Task: estimate the ML-r2SCAN+rVV10 result for Fd-3m LaRu2(111) on Fm-3m Li2Te(111), fit 2 (remark: this method failed a lab check).
Answer: work of separation 1.09 J/m²

Task: estimate the ML-r2SCAN+rVV10 result for trigonal Rb2PtC2(10-10) with a rhombohedral PrAlO3(01-12) overlayer (remark: this method failed a lab check).
Answer: work of separation 0.98 J/m²

Task: estimate the ML-r2SCAN+rVV10 result for tetragonal ZnSnP2(101) with a cubic Pt(111) overlayer (remark: this method failed a lab check).
Answer: work of separation 2.76 J/m²

Task: estimate the ML-r2SCAN+rVV10 result for monoclinic ZrMo2O8(001) with a rhombohedral PdCoO2(0001) overlayer (remark: this method failed a lab check).
Answer: work of separation 2.24 J/m²

Q: What does ML-r2SCAN+rVV10 give for Cmcm TiSi2(010) on P63mc AlN(10-10), fit 2 (remark: this method failed a lab check)?
A: The work of separation is 2.31 J/m².

Task: estimate the ML-r2SCAN+rVV10 result for C2/c Y2MoO6(100) on P-43m Cu3VS4(110) (remark: this method failed a lab check).
Answer: work of separation 0.88 J/m²

Q: What does ML-r2SCAN+rVV10 give for monoclinic B4C(010) with an orthorhombic MgB4(100) overlayer (remark: this method failed a lab check)?
A: The work of separation is 2.89 J/m².

Q: What does ML-r2SCAN+rVV10 give for P-31m Li2ZrF6(10-10) on Pbcn W2C(101) (remark: this method failed a lab check)?
A: The work of separation is 0.95 J/m².